indium phosphide (P6_3mc, no. 186), H interstitial defect | an ML model of the study of a defect (r²SCAN+rVV10, against HSE06's band edges) (remark: further charges may be stable) | formation energy of the defect with the Fermi level at mid-gap, under growth conditions that favour it 1.73 eV
Al0.9375Ga0.0625As0.9375P0.0625/InAlP (In content 37.5%) heterostructure (substrate: GaAs(001)) | ML-HSE06 + SOC (remark: this method failed a lab check) | conduction band offset (In0.375Al0.625P relative to Al0.9375Ga0.0625As0.9375P0.0625) -0.10 eV
cubic GaSb(110) on top of tetragonal ZnF2(101) | ML-r²SCAN+rVV10 with HSE06 band edges | valence band offset (GaSb relative to ZnF2) 4.86 eV
Sr3Ti2O6 (P3m1) | ML-r2SCAN meta-GGA | shear elastic modulus 59 GPa
Fe12Co3Ru (Pmm2, no. 25) | ML-r2SCAN meta-GGA | plasma frequency 4.71 eV
scandium oxide (R-3, no. 148), neutral O vacancy, oxygen chemical potential at its upper limit | ML-r2SCAN meta-GGA | formation enthalpy 6.96 eV
a-Si0.57Al0.43O1.37N0.28 | ML-r2SCAN meta-GGA (remark: a learned potential made the glass) | formation energy per atom (ΔEf) -2.62 eV/atom
Ni(111) on Ta-ended Ta2N(0001) (ε-Fe2N structure) | ML-r²SCAN+rVV10 (remark: this method failed a lab check) | reversible work per unit area to separate the interface into two free surfaces 5.75 J/m^2